Surrogate-model predictions

* AlInP$_{2}$ (001) (P-4m2) [zincblende (100)] on CaMg$_{2}$Sb$_{2}$ (0001) (P-3m1): ML-predicted r²SCAN+rVV10 work of separation 1.09 J/m²